Estimated by a model fitted to DFT

ML-estimated HSE06 predicts that the N_i-O_i pair in tungstenite (WS2) (space group P63/mmc) has a fixed-charge binding energy (q = -1) of 0.95 eV.

ML-estimated HSE06 predicts that Si on Sb's site next to interstitial Ni in zinc-blende GaSb (remark: shallow levels aren't counted) has a 0/-1 level relative to the VBM of 0.03 eV.